# Output of a DFT surrogate for real and hypothetical materials (not calculations)

## Ce2Ni2Sn in Immm, No. 71
ML-r2SCAN meta-GGA results
compression modulus: 79 GPa

## Hf2TiZn (102) surface in P4/mmm, No. 123
ML-DFT (PBEsol) results
surface energy per unit area: 2.0 J/m2